Ca$_{0.5}$Pb$_{0.5}$SnO$_3$/CaZrO$_3$, coherently strained to (001)-oriented BiSc$_{0.25}$In$_{0.75}$O$_3$ by an ML model of a dielectric-dependent hybrid+SOC (remark: this method failed a lab check) => hole barrier from the first layer into the second 1.05 eV
Mg$_4$RhPd (#123) by ML-DFT (r2SCAN) => formation energy -0.45 eV per atom
Ti$_4$Zn$_3$GeIrSe$_3$ (#8) by ML-DFT (r2SCAN) (remark: without LO-TO splitting) => highest zone-center phonon 310 cm⁻¹
BaDy$_2$CoO$_5$ (#62), (101)-oriented surface, from the bulk band edges by ML-DFT (r2SCAN) (remark: 4f levels left out) => ionization energy 3.76 eV
Rb$_2$HfCl$_6$ (rubidium hafnium chloride) (#225) by ML-r2SCAN+rVV10 => electron effective mass 2.07 electron masses
NaSO$_4$ (#2) by ML-DFT (r2SCAN) (remark: without LO-TO splitting) => highest zone-center phonon 1304 cm⁻¹
Pm-3m Pd3Sn(100) on F-43m ZnSe(100) by ML-r2SCAN+rVV10 with HSE06 band edges (remark: this method failed a lab check) => electron barrier 1.39 eV
LiSr$_2$(CN$_2$)Br$_3$ (#227) by ML-DFT (r2SCAN) => estimated band gap 4.82 eV
amorphous Zr44Cu33Al23 oxide by ML-r2SCAN+rVV10 (remark: a learned potential made the glass) => Young's modulus 123 GPa
amorphous Ti–Si–O–N (22.3 at.% Ti, 14.2 at.% Si, 44.4 at.% O and 19 at.% N) by ML-r2SCAN+rVV10 (remark: a learned potential made the glass) => formation energy -2.57 eV/atom
Rh(Pd) alloy at 700 K by ML-DFT (r2SCAN) => free energy of segregation to grain boundaries -0.24 eV
beta-tellurium trioxide, Mo$_\text{Te}$ defect by ML-hybrid DFT (HSE06) (remark: further charges may be stable) => transition level above valence band (+1/0) 0.67 eV
BaTa$_2$O$_6$ (barium metatantalate) (#14), Ta–Ba antisite pair, charge: 0 by ML-DFT (r2SCAN) => energy to exchange two nearby atoms 5.59 eV
amorphous Sr–In–Ge–O (23.5 at.% Sr, 14.4 at.% In, 5.7 at.% Ge and 56.4 at.% O) by ML-r2SCAN+rVV10 (remark: a learned potential made the glass) => density 5.23 g/cm³
Ti$_3$Ga/Ge(110) contact by ML-DFT (r2SCAN) => interface energy 0.12 J/m²
single-layer WSSe (S side down)/Tl(0001) by ML-r2SCAN+rVV10 with HSE06 band edges (remark: this method failed a lab check) => electron barrier 0.21 eV
Y$_2$(CN$_2$)$_3$ (yttrium carbodiimide) (#12), C–N antisite pair, charge: 0 by ML-DFT (r2SCAN) => energy to exchange two nearby atoms 2.77 eV
NbFe$_2$Si$_3$ (#65), (001)-oriented surface by ML-RPBE => adsorption energy of N by RPBE -0.61 eV
Li$_2$CdPtSe$_3$S (#8), neutral v$_\text{Se}$ defect, at the Se-rich extreme by ML-r2SCAN+rVV10 => formation energy 1.80 eV
amorphous TaAsSeS (atomic ratio Ta:As:Se:S = 10:36:7:47) by ML-r2SCAN+rVV10 (remark: a learned potential made the glass) => formation energy -0.23 eV/atom
hexagonal MoN(10$\bar{1}$0) on tetragonal K$_2$UO$_4$(001) by ML-r2SCAN+rVV10 (remark: this method failed a lab check) => work of separation 1.08 J/m²
La$_{11}$Nb$_2$In$_9$Ge$_2$ (#65), (110)-oriented surface by ML-DFT (r2SCAN) => work function 3.04 eV
β-Al$_{0.75}$In$_{0.25}$GaO$_3$/β-Al$_{1.5}$In$_{0.25}$Ga$_{0.25}$O$_3$, coherently strained to (001)-oriented β-Ga$_2$O$_3$ by an ML model of a dielectric-dependent hybrid+SOC (remark: this method failed a lab check) => electron barrier from the first layer into the second 0.43 eV
amorphous NiPt (atomic ratio Ni:Pt = 93:7) by ML-DFT (r2SCAN) (remark: a learned potential made the glass) => density 10.17 g/cm³
BaCa$_6$Y$_3$Ga$_5$Te$_{19}$ (#119) by ML-r2SCAN+rVV10 => formation energy -1.30 eV per atom
BaLiCdInTe (#2) by ML-HSEsol => static dielectric constant 17.3
Zr$_6$Al$_{10}$As$_2$P (#8) by ML-DFT (r2SCAN) => phonon-limited resistivity at 300 K 35.9 μΩ cm
amorphous SiTeSe (atomic ratio Si:Te:Se = 11:82:7) by ML-r2SCAN+rVV10 (remark: a learned potential made the glass) => Young's modulus 17.8 GPa
Ni(001) bonded to TaSi$_2$(0001) (C40 structure) by ML-r2SCAN+rVV10 (remark: this method failed a lab check) => work of separation 5.14 J/m²
V$_2$AlSb$_3$ (#115) by ML-DFT (r2SCAN) => bulk modulus 105 GPa
α-BaCu$_2$S$_2$(100)/tetragonal AlGaAs$_2$(100) [zincblende (110)] heterojunction by ML-r2SCAN+rVV10 with HSE06 band edges => valence offset (film less substrate) -0.09 eV
ZnBeSe2 (I-42d), La on Se's site, in the growth that favours it most by ML-r2SCAN with HSE06 band edges (remark: further charges may be stable) => formation energy with Fermi level in mid gap 4.41 eV